Provenance: each value below was estimated by a machine-learned model emulating the named method, and none was calculated or measured. Some random noise has been added.

For the interstitial detachment energy (cost of moving the added interstitial far from the cluster, all species neutral) for the defect in silicon made by adding Cr at an interstitial site to the dopant-decorated vacancy As3V, the ML-predicted HSE06 value is 2.5 eV.
We consider Pt(001) on scheelite-type SrMoO4(112) with Al at an areal density of 4.6 nm^-2 where the two meet (remark: this method failed a lab check: a work of adhesion's change between two substrates), for which the ML-predicted r2SCAN+rVV10 relaxed separation work (lower of the values for leaving the impurity on the film or on the substrate) is 1.35 J/m2.
In this work, the relaxed adhesion energy (work per area to split the interface, minimized over which surface keeps the impurity) for a film of Pt(111) on fluorite-type PbF2(111) with Ti at a dose of 1.0e15 cm^-2 at the interface (remark: this method failed a lab check: a work of adhesion's change between two substrates) at the ML-predicted r2SCAN+rVV10 level is about 2.52 J/m².
The ML-predicted r2SCAN+rVV10 result for the film-substrate work of separation (including relaxation, with the impurity remaining on the surface where it is more stable) of Ga(010) on ZrO2(110) (polar orthorhombic hafnia structure) with 10.8 atoms of O per square nanometre between them (remark: this method failed a lab check: a work of adhesion's change between two substrates) is 2.13 J/m².
Applied to a complex of Bi substituting for Ge and N at an interstitial site at nearest-neighbour separation in SiGe, ML-predicted HSE06 gives the defect-pair binding energy (all species neutral, positive for attraction) as 0.99 eV.
